Surrogate-model predictions

[surrogate HSE06] monoclinic hafnium(IV) oxide, Ti_Hf-Nb_Hf complex (remark: shallow levels aren't counted): transition level above valence band (0/-1) = 4 eV